Estimates from a network trained on simulations for possibly hypothetical materials (not first-principles results):

Ti (0001) on top of quartz-type SiO₂ (0001)
functional: ML-r2SCAN+rVV10 with HSE06 band edges
electron barrier: 2.12 eV

Mo(110) on LiGaO2(010) (β-NaFeO2 structure)
functional: ML-r2SCAN+rVV10 with HSE06 band edges
electron barrier: 1.04 eV

Cu (111) on top of α-silicon nitride-type Si₃N₄ (0001)
functional: ML-r2SCAN+rVV10 with HSE06 band edges
electron barrier: 3.98 eV

Ru (0001) on top of β-gallia-type Ga₂O₃ (010)
functional: ML-r2SCAN+rVV10 with HSE06 band edges
electron barrier: 1.14 eV

Ru (0001) on top of PbWO₄ (101)
functional: ML-r2SCAN+rVV10 with HSE06 band edges
electron barrier: 1.79 eV

TiAl (101) on top of Nb₂O₅ (110)
functional: ML-r2SCAN+rVV10 with HSE06 band edges
electron barrier: 0.30 eV

In (101) on top of CaCO₃ (10−14)
functional: ML-r2SCAN+rVV10 with HSE06 band edges
electron barrier: 3.27 eV

Cu (001) on top of Ca-terminated CaZrO₃ (010)
functional: ML-r2SCAN+rVV10 with HSE06 band edges
electron barrier: 1.98 eV

V(110) on Mg-ended KMgF3(001) (cubic perovskite structure)
functional: ML-r2SCAN+rVV10 with HSE06 band edges
electron barrier: 3.47 eV

Cu (111) on top of quartz-type SiO₂ (0001)
functional: ML-r2SCAN+rVV10 with HSE06 band edges
electron barrier: 2.65 eV

CoAl (110) on top of KCl (001)
functional: ML-r2SCAN+rVV10 with HSE06 band edges
electron barrier: 3.09 eV

Sn (100) on top of LaInO₃ (100)
functional: ML-r2SCAN+rVV10 with HSE06 band edges
electron barrier: 1.22 eV

Cd (0001) on top of LaGaO₃ (120)
functional: ML-r2SCAN+rVV10 with HSE06 band edges
electron barrier: 2.04 eV

Ir (001) on top of NaCl (001)
functional: ML-r2SCAN+rVV10 with HSE06 band edges
electron barrier: 3.17 eV

Nb (110) on top of Sr-terminated SrZrO₃ (101)
functional: ML-r2SCAN+rVV10 with HSE06 band edges
electron barrier: 0.84 eV

Li (110) on top of SnO₂ (110)
functional: ML-r2SCAN+rVV10 with HSE06 band edges
electron barrier: -0.63 eV